Machine-learning estimates, not calculations

{"compound": "cubic Pd3Sn(100)/orthorhombic PtF4(010) junction", "method": "ML-r2SCAN+rVV10", "remark": "this method failed a lab check: work of separation", "work of separation [J/m²]": 1.6}
{"compound": "AuCu3-type TmIn3(100)/antifluorite Be2C(111) junction", "method": "ML-r2SCAN+rVV10", "remark": "this method failed a lab check: work of separation", "work of separation [J/m²]": 1.1}
{"compound": "TiO2(112) (I41/amd)/tetragonal BaO2(001) junction", "method": "ML-r2SCAN+rVV10", "work of separation [J/m²]": 0.8}
{"compound": "D0a TaNi3(001)/hexagonal Be(0001) junction", "method": "ML-r2SCAN+rVV10", "work of separation [J/m²]": 4.3}
{"compound": "I41/amd Sn(110) on Fm-3m SrF2(111)", "method": "ML-r2SCAN+rVV10", "remark": "this method failed a lab check: work of separation", "work of separation [J/m²]": 0.3}
{"compound": "Im-3m Fe(100) on Fm-3m NaI(100)", "method": "ML-r2SCAN+rVV10", "remark": "this method failed a lab check: work of separation", "work of separation [J/m²]": 0.4}
{"compound": "trigonal Ta2C(0001)/tetragonal ZnSnP2(101) junction", "method": "ML-r2SCAN+rVV10", "remark": "this method failed a lab check: work of separation", "work of separation [J/m²]": 3.1}
{"compound": "rhombohedral SrNiF6(11-20)/rhombohedral NaNO3(11-20) junction", "method": "ML-r2SCAN+rVV10", "work of separation [J/m²]": 0.8}
{"compound": "tetragonal VNi3(112)/hcp Os(0001) junction", "method": "ML-r2SCAN+rVV10", "work of separation [J/m²]": 5.6}
{"compound": "CsCl-type PrHg(110)/orthorhombic CaTi2O4(001) junction", "method": "ML-r2SCAN+rVV10", "work of separation [J/m²]": 1.7}
{"compound": "Im-3m Nb(100) on F-43m BAs(110)", "method": "ML-r2SCAN+rVV10", "remark": "this method failed a lab check: work of separation", "work of separation [J/m²]": 3.2}
{"compound": "AuCu3-type TmIn3(100)/cubic Pd13Te3(100) junction", "method": "ML-r2SCAN+rVV10", "work of separation [J/m²]": 3.3}
{"compound": "tetragonal BaTiO3(100)/rhombohedral RbNdS2(10-11) junction", "method": "ML-r2SCAN+rVV10", "work of separation [J/m²]": 0.8}
{"compound": "cubic ZrRh3(111)/rhombohedral AlF3(0001) junction", "method": "ML-r2SCAN+rVV10", "remark": "this method failed a lab check: work of separation", "work of separation [J/m²]": 1.3}
{"compound": "tetragonal K2PtCl4(001)/orthorhombic Si2CN4(100) junction", "method": "ML-r2SCAN+rVV10", "work of separation [J/m²]": 0.2}
{"compound": "Pm-3m LuMg(110) on P-6m2 WC(10-10)", "method": "ML-r2SCAN+rVV10", "work of separation [J/m²]": 4.1}